Values estimated by a neural network for real and hypothetical materials.

Al2PaS2Cl6 in C222_1, No. 20 / ML-r²SCAN / r2SCAN gap without the coupling 1.29 eV
BeCd4Se5 in I-4, No. 82 / ML-r²SCAN / r2SCAN gap without the coupling 1.50 eV
B13H13N5O in P-1, No. 2 / ML-r²SCAN / r2SCAN gap without the coupling 4.09 eV
PbAuBiO4 in P2/c / ML-r²SCAN / r2SCAN gap without the coupling 1.36 eV
B16H28N2SrO10S4 in P-1 / ML-r²SCAN / r2SCAN gap without the coupling 3.96 eV
MgB2F8 in P4/nnc, No. 126 / ML-r²SCAN / r2SCAN gap without the coupling 8.42 eV
CuLa3O5 in P2_1/c, No. 14 / ML-r²SCAN / r2SCAN gap without the coupling 2.84 eV
K2BrCl in R-3m, No. 166 / ML-r²SCAN / r2SCAN gap without the coupling 5.27 eV
BaGa12O19 in P63mc / ML-r²SCAN / r2SCAN gap without the coupling 3.08 eV
BiMn2NaCl8 in P2/m, No. 10 / ML-r²SCAN / r2SCAN gap without the coupling 3.03 eV
Ba4Sb2O9 in C2/c, No. 15 / ML-r²SCAN / r2SCAN gap without the coupling 3.64 eV
TlCl in Pm-3m / ML-r²SCAN / r2SCAN gap without the coupling 2.32 eV